Ba2In2O5 (Pbam) | ML-PBE0 | ε_inf 3.97
orthorhombic Th2MgN3 (Immm), neutral N vacancy defect (VN), N-rich chemical potentials | ML-r2SCAN | formation energy 3.73 eV
amorphous SmTaO4 on GaN | ML-r2SCAN with hybrid band edges (remark: a learned potential made the glass; this method failed a lab check; 4f levels left out) | conduction-edge offset (SmTaO4 relative to GaN) 1.61 eV
orthorhombic Zn6Au6Ca (Immm) | ML-r2SCAN | bulk modulus 110 GPa
Cu alloyed with Bi (T = 400 K) | ML-r2SCAN | ΔG_seg (bulk → GB) -1.05 eV
Mo electrode on amorphous HfSiO4 | ML-r2SCAN (remark: a learned potential made the glass; this method failed a lab check) | effective gate work function φ_m,eff 4.15 eV
MnSnVSe3 (Cmcm) | ML-PBEsol + spin-orbit coupling | electrical resistivity at 300 K 130 μΩ-cm
monoclinic TeW7O24 (P2_1/c) | ML-r2SCAN | effective hole mass 4.2 m_0
triclinic B2H30AuN22F6 (P-1) | ML-r2SCAN+rVV10 | effective hole mass 16.1 m_0
La4InIr (F-43m), La and In on each other's sites, charge: 0 | ML-r2SCAN | energy required to interchange two atoms on nearby lattice sites 1.16 eV
glassy B29.7Al19O7.7N43.6 | ML-r2SCAN (remark: a learned potential made the glass) | static k value 8.0
(10-1) monoclinic Al2Sr3As4 surface (C2/c), from the bulk band edges | ML-r2SCAN | E_vac − E_VBM 3.77 eV